Estimates for ideal, clean interfaces

Formula & Method & Remark & Work of separation [J/m^2] \\
\hline
LaRhO$_3$(100) deposited on CaF$_2$(110) & ML-estimated r2SCAN+rVV10 & - & 1.23 \\
LuN(100) deposited on hexagonal CdS(10$\bar{1}$0) & ML-estimated r2SCAN+rVV10 & - & 0.83 \\
PtGe(011) deposited on hexagonal CdSe(10$\bar{1}$0) & ML-estimated r2SCAN+rVV10 & this method failed a lab check: work of separation & 0.75 \\
Fe(110) deposited on CdAs$_2$O$_6$(10$\bar{1}$1) & ML-estimated r2SCAN+rVV10 & this method failed a lab check: work of separation & 2.68 \\
C2/m TaAs2(20-1) on I4/mmm Gd2BiO2(001) & ML-estimated r2SCAN+rVV10 & - & 2.66 \\
Pnma Ni3B(010) on P-3c1 Mg4Nb2O9(0001) & ML-estimated r2SCAN+rVV10 & this method failed a lab check: work of separation & 2.05 \\
BaHCl(001) deposited on Mg$_3$NF$_3$(100) & ML-estimated r2SCAN+rVV10 & - & 0.6 \\
P42/mnm SnO2(110) on R-3m RbHoS2(11-20) & ML-estimated r2SCAN+rVV10 & - & 0.97 \\
PbI$_2$(0001) deposited on BaO(100) & ML-estimated r2SCAN+rVV10 & - & 0.25 \\
HfS$_3$(001) deposited on Cs$_2$S(100) & ML-estimated r2SCAN+rVV10 & - & 0.33 \\
YScO$_3$(001) deposited on Sr$_2$Nb$_2$O$_7$(010) & ML-estimated r2SCAN+rVV10 & - & 1.42 \\
Y$_3$Ge$_4$(001) deposited on La$_2$O$_2$Se(0001) & ML-estimated r2SCAN+rVV10 & this method failed a lab check: work of separation & 1.24 \\
CdBr$_2$(0001) deposited on BaCu$_2$Se$_2$(101) & ML-estimated r2SCAN+rVV10 & - & 0.36 \\
Pd$_7$Se$_2$(100) deposited on Fe$_4$N(111) & ML-estimated r2SCAN+rVV10 & - & 3.46 \\
Be(0001) on a BeAl$_2$O$_4$(101) (olivine type) substrate & ML-estimated r2SCAN+rVV10 & this method failed a lab check: a work of adhesion's change between two substrates & 1.16 \\
Pt$_2$B(0001) deposited on Rb$_2$Te(111) & ML-estimated r2SCAN+rVV10 & this method failed a lab check: work of separation & 0.98 \\